Values estimated by a neural network for possibly hypothetical materials (not simulated directly).

[ML-r²SCAN+rVV10] a-(Bi2O3)0.695(SiO2)0.305 (remark: a learned potential made the glass): E = 47.3 GPa
[ML-r²SCAN+rVV10] a-In9Ge53Se38 (remark: a learned potential made the glass): formation energy relative to the pure elements = -0.11 eV per atom
[ML-HSE06+SOC] junction between In0.1875Ga0.8125Sb and In0.9375Ga0.0625As0.8125P0.1875 (substrate: AlP(001)) (remark: this method failed a lab check): conduction band offset Ec(second layer) − Ec(first layer) = -0.34 eV
[ML-r²SCAN, quasi-harmonic to first order] GdAsO4 (space group P2/c): average linear CTE at 300 K (r2SCAN) = 7.2 10⁻⁶/K